monoclinic C₁₂H₇Br₂N [P2₁, no. 4] by ML-r²SCAN+rVV10 shifted to the HSE06 gap → n(589 nm) 2.01
orthorhombic O₄SbTi [Imma, no. 74] by ML-r²SCAN+U shifted to the HSE06 gap → n(589 nm) 2.33
monoclinic BDy₅O₁₃Si₂ [P2₁/m, no. 11] by ML-r²SCAN shifted to the HSE06 gap → n(589 nm) 1.86
orthorhombic Ba₅PSb₂ [Pnma, no. 62] by ML-r²SCAN+rVV10 shifted to the HSE06 gap → n(589 nm) 3.35
hexagonal Cl₃CoRb [P6₃22, no. 182] by ML-r²SCAN+U+rVV10 shifted to the HSE06 gap → n(589 nm) 1.73
Zn3MoO6 [P3112] by ML-r²SCAN shifted to the HSE06 gap → n(589 nm) 2.32
NbSI2O [P1] by ML-r²SCAN+rVV10 shifted to the HSE06 gap → n(589 nm) 3.01
Cu5O2(VO4)2 [Pnna] by ML-r²SCAN shifted to the HSE06 gap → n(589 nm) 2.28
orthorhombic NiO₈PdSb₂ [Cmmm, no. 65] by ML-r²SCAN+U shifted to the HSE06 gap → n(589 nm) 2.53
triclinic C₂₀H₂₈NiNa₂O₂₆ [P-1, no. 2] by ML-r²SCAN+U+rVV10 shifted to the HSE06 gap → n(589 nm) 1.73
triclinic C₁₀H₉RbF₃N₃O₃S [P-1, no. 2] by ML-r²SCAN+rVV10 shifted to the HSE06 gap → n(589 nm) 1.69
Y2InTaO7 [Imma] by ML-r²SCAN shifted to the HSE06 gap → n(589 nm) 2.05
monoclinic C₅H₃AgN₆ [P2₁/c, no. 14] by ML-r²SCAN+rVV10 shifted to the HSE06 gap → n(589 nm) 2.09
monoclinic As₂BaCaCsFr [Cm, no. 8] by ML-r²SCAN+rVV10 shifted to the HSE06 gap → n(589 nm) 3.14
monoclinic F₅RbV [P2₁/c, no. 14] by ML-r²SCAN+U shifted to the HSE06 gap → n(589 nm) 1.54
orthorhombic PdPt₂S₇Tl₂ [Pna2₁, no. 33] by ML-r²SCAN shifted to the HSE06 gap + spin-orbit coupling → n(589 nm) 4.11